Estimates, from a fitted model

# ML-estimated thermionic work function [eV]; ML-estimated volume per atom [Å³ per atom]; ML-estimated thermal conductivity [W/m·K]; ML-estimated Debye temperature [kelvin]
Zr<sub>0.8</sub>Nb<sub>0.2</sub>C<sub>0.91</sub>, 3.7 12.88 27.5 678
TlBi<sub>0.5</sub>Sb<sub>0.5</sub>Te<sub>2</sub>, 4.8 33.3 0.80 158
Bi<sub>2</sub>Se<sub>5</sub>Ge<sub>2</sub>, 5.3 25.7 0.72 193
La<sub>0.6</sub>Sr<sub>0.4</sub>Br<sub>6</sub>, 5.3 36.8 0.428 118
Na2MgCl4, 4.5 23.0 1.87 295
RuPt<sub>2.97</sub>Sb<sub>0.03</sub>, 5.5 14.70 42.2 300
BeB2, 4.3 7.37 106 1422
Ce<sub>0.72</sub>Br<sub>0.28</sub>B<sub>6</sub>, 3.2 9.92 21.1 709
La<sub>0.09</sub>Sr<sub>0.91</sub>B<sub>6</sub>, 3.0 10.65 20.0 803
Na<sub>6</sub>SnCI<sub>3</sub>N, 3.7 27.2 0.74 183
CaFe<sub>6</sub>, 3.5 14.23 21.6 377
K<sub>2</sub>MnO<sub>2</sub>, 2.6 18.06 2.07 308
CuCa (P63/mmc), 2.9 25.3 87 239
Na<sub>2</sub>LiTaS<sub>4</sub> (P-1), 4.7 21.8 1.01 219
La0.13Sr0.87B6, 2.9 10.58 18.1 811
EuGe<sub>6</sub>, 4.1 21.1 7.1 276
F, 6.5 15.15 2.33 157
GeP2S6, 5.3 24.5 2.84 204
GeS4O6, 5.6 16.89 3.11 275
SbSnBr, 4.7 31.5 2.04 164